| Crystal | Functional | Remark | Ideal work of separation [J m⁻²] |
|---|---|---|---|
| orthorhombic LaAsTe(101) deposited on hexagonal YSi2(10-10) | ML-r²SCAN+rVV10 | this method failed a lab check | 0.80 |
| hexagonal YGa2(11-20) deposited on hexagonal MoP(10-11) | ML-r²SCAN+rVV10 | this method failed a lab check | 2.95 |
| CaCu5-type ThIr5(0001) deposited on α-Bi2Ti4O11(201) | ML-r²SCAN+rVV10 | this method failed a lab check | 2.01 |
| cation-ordered rock-salt Li3NbO4(100) deposited on cubic MgAl2O4(100) | ML-r²SCAN+rVV10 | this method failed a lab check | 1.33 |